Task: estimate the ML-DFT-r2SCAN result for the tantalum copper carbide Ta2CuC in P6_3/mmc.
Answer: ħω_p 4.26 eV

Task: estimate the ML-DFT-r2SCAN result for the Co-Ni-Au compound CoNiAu in Cmcm.
Answer: ħω_p 5.48 eV

Task: estimate the ML-DFT-r2SCAN result for the zirconium chromium cobalt silicide Zr3Cr3Co3Si8 in P-42_1m.
Answer: ħω_p 1.48 eV

Task: estimate the ML-DFT-r2SCAN result for Sr2CuSi2RuAu2 in Cmc2_1.
Answer: ħω_p 3.43 eV